Rough figures, taken from calculations and perturbed at random.

Entry for the interface of La$_{0.5}$Y$_{0.5}$InO$_{3}$ with PbHf$_{0.75}$Ti$_{0.25}$O$_{3}$ (substrate: La$_{0.5}$Y$_{0.5}$InO$_{3}$(001)) (remark: this method failed a lab check: barrier for electrons): approximate dielectric-dependent hybrid with spin–orbit coupling barrier height for electrons going from La$_{0.5}$Y$_{0.5}$InO$_{3}$ to PbHf$_{0.75}$Ti$_{0.25}$O$_{3}$ = -0.7 eV.
The approximate DFT-r2SCAN data give the ΔE$_{seg}$ (GaN bulk → interface) for Cd in place of Al or Ga at the interface of AlN on GaN(0001) (2.85×10¹⁴ per cm²) as about 0.01 eV.
As for the H–Se complex ($\mathrm{H_{i}}$–$\mathrm{Se_{P}}$) in zinc-blende InP (F$\bar{4}$3m, #216), the E$_{bind}$ (neutral defects, positive means attraction) with approximate DFT-HSE06 comes out at about 1.19 eV.
Approximate DFT-HSE06 E$_{bind}$ ($\mathrm{Lu_{Hf}}^{•}$ + $\mathrm{Mg_{Hf}}^{•}$ -> ($\mathrm{Lu_{Hf}}$-$\mathrm{Mg_{Hf}}$)$^{••}$, positive means attraction) for the Mg–Lu complex ($\mathrm{Mg_{Hf}}$–$\mathrm{Lu_{Hf}}$) in monoclinic HfO$_{2}$ (P2$_{1}$/c, #14) (remark: the host may rearrange around Lu_Hf–Mg_Hf(+2); the host may rearrange around Mg_Hf(+1)): 0.89 eV.
For substitutional B on Si site 1 of plane 3, with 4 Si nearest neighbors, in sample 3 of an amorphous Ti$_{0.33}$Si$_{0.67}$ contact to Si, the change in electron Schottky barrier height expected from approximate r2SCAN (VASP, relaxed) is about 0.68 eV.
